crystal, symmetry, case, functional, result
SrYMn2O5N, P1, -, ML-r2SCAN, incompressibility 161 GPa
Mg2SiO4, Pnma, "Mg vacancy diffusion, ion charge: 2, path: the easiest", ML-r²SCAN on a learned potential's paths, barrier height for migration 0.82 eV